1. C10H6Cd2O10 (C2/c): ML-r2SCAN + SOC spin-splitting energy ΔE (CB) 0 meV
2. KBaBiWO6 (F-43m): ML-r2SCAN + SOC spin-splitting energy ΔE (CB) 23 meV
3. CaSnSe<sub>2</sub> (Pmn2<sub>1</sub>, #31): ML-r2SCAN + SOC spin-splitting energy ΔE (CB) 106 meV
4. Mg<sub>2</sub>AlO<sub>2</sub>(BO<sub>3</sub>) (Pbam, #55): ML-r2SCAN + SOC spin-splitting energy ΔE (CB) 0 meV
5. Mg<sub>14</sub>TaRu<sub>3</sub>Au<sub>3</sub>O<sub>21</sub> (C2/m, #12): ML-r2SCAN + SOC spin-splitting energy ΔE (CB) 0 meV
6. ScPSe (Pnma, #62): ML-r2SCAN + SOC spin-splitting energy ΔE (CB) 0 meV
7. LiHgPaCl6 (P-31c): ML-r2SCAN + SOC spin-splitting energy ΔE (CB) 0 meV
8. Sr<sub>2</sub>CoF<sub>8</sub> (C2/m, #12): ML-r2SCAN + SOC spin-splitting energy ΔE (CB) 0 meV
9. Li<sub>3</sub>Mg<sub>3</sub>Sb<sub>2</sub>P (P-62m, #189): ML-r2SCAN + SOC spin-splitting energy ΔE (CB) 0 meV
10. As<sub>18</sub>H<sub>48</sub>Si<sub>4</sub>Sn (R3, #146): ML-r2SCAN + SOC spin-splitting energy ΔE (CB) 0 meV
11. K2Ag2GeS4 (Fddd): ML-r2SCAN + SOC spin-splitting energy ΔE (CB) 0 meV
12. C7H8N4Sc (P21): ML-r2SCAN + SOC spin-splitting energy ΔE (CB) 0 meV
13. C<sub>16</sub>H<sub>12</sub>As<sub>2</sub>O<sub>5</sub>Zn (P2<sub>1</sub>, #4): ML-r2SCAN + SOC spin-splitting energy ΔE (CB) 0 meV
14. K<sub>2</sub>Ba(SeO<sub>3</sub>)<sub>2</sub> (R-3m, #166): ML-r2SCAN + SOC spin-splitting energy ΔE (CB) 0 meV
15. C<sub>2</sub>H<sub>6</sub>NaICe (P2<sub>1</sub>/c, #14): ML-r2SCAN + SOC spin-splitting energy ΔE (CB) 0 meV
16. Y<sub>6</sub>Ti<sub>2</sub>O<sub>5</sub>S<sub>8</sub> (P2<sub>1</sub>/m, #11): ML-r2SCAN + SOC spin-splitting energy ΔE (CB) 0 meV
17. C<sub>4</sub>TeI<sub>4</sub> (Pc, #7): ML-r2SCAN + SOC spin-splitting energy ΔE (CB) 12 meV
18. Na<sub>2</sub>PtSe<sub>2</sub> (Cmc2<sub>1</sub>, #36): ML-r2SCAN + SOC spin-splitting energy ΔE (CB) 15 meV
19. LiV<sub>3</sub>O<sub>8</sub> (P2<sub>1</sub>/m, #11): ML-r2SCAN + SOC spin-splitting energy ΔE (CB) 0 meV
20. C<sub>14</sub>H<sub>26</sub>CaO<sub>20</sub>S<sub>2</sub> (C2, #5): ML-r2SCAN + SOC spin-splitting energy ΔE (CB) 0 meV
21. RbSnBi (P6<sub>3</sub>mc, #186): ML-r2SCAN + SOC spin-splitting energy ΔE (CB) 62 meV
22. Rb<sub>2</sub>NaAsF<sub>6</sub> (Fm-3m, #225): ML-r2SCAN + SOC spin-splitting energy ΔE (CB) 0 meV
23. Te<sub>2</sub>W<sub>3</sub>O<sub>15</sub> (P6<sub>3</sub>, #173): ML-r2SCAN + SOC spin-splitting energy ΔE (CB) 11 meV
24. Rb<sub>2</sub>SeI<sub>2</sub>Cl<sub>4</sub> (I4/m, #87): ML-r2SCAN + SOC spin-splitting energy ΔE (CB) 0 meV
25. Mg2LaO2(BO3) (Pbam): ML-r2SCAN + SOC spin-splitting energy ΔE (CB) 0 meV
26. C<sub>16</sub>H<sub>14</sub>F<sub>3</sub>NO<sub>3</sub> (P-1, #2): ML-r2SCAN + SOC spin-splitting energy ΔE (CB) 0 meV
27. Li2KAlH6 (Fm-3m): ML-r2SCAN + SOC spin-splitting energy ΔE (CB) 0 meV
28. Li<sub>2</sub>GaAlS<sub>4</sub> (I-4, #82): ML-r2SCAN + SOC spin-splitting energy ΔE (CB) 0 meV
29. Cs<sub>2</sub>SrCaCl<sub>6</sub> (P2<sub>1</sub>/c, #14): ML-r2SCAN + SOC spin-splitting energy ΔE (CB) 0 meV
30. C<sub>14</sub>K<sub>10</sub>N<sub>4</sub>O<sub>6</sub> (P2<sub>1</sub>/c, #14): ML-r2SCAN + SOC spin-splitting energy ΔE (CB) 0 meV
31. C<sub>6</sub>H<sub>20</sub>BGaO (P-1, #2): ML-r2SCAN + SOC spin-splitting energy ΔE (CB) 0 meV
32. SnCaSiS4 (P21/m): ML-r2SCAN + SOC spin-splitting energy ΔE (CB) 0 meV